| crystal | symmetry | system | method | remark | result |
|---|---|---|---|---|---|
| interface between Ta (110) and berlinite-structured AlPO4 (10−12) | - | - | ML-r2SCAN+rVV10 with HSE06 band edges | - | electron injection barrier 2.82 eV |
| monoclinic Al4HfO8 | C2/m, No. 12 | Al on the Hf site (AlHf) | ML-r2SCAN with HSE06 band edges | further charges may be stable | (+/0) level relative to the valence band maximum 0.77 eV |
| orthorhombic Dy3CuGe2Se7S | P2_12_12_1, No. 19 | at T = 300 K | ML-r2SCAN | - | monoisotopic lattice thermal conductivity 0.70 W/(m·K) |
| rhombohedral Rb4TlY3O8 | R-3m, No. 166 | - | ML-r2SCAN | - | formation energy -2.48 eV per atom |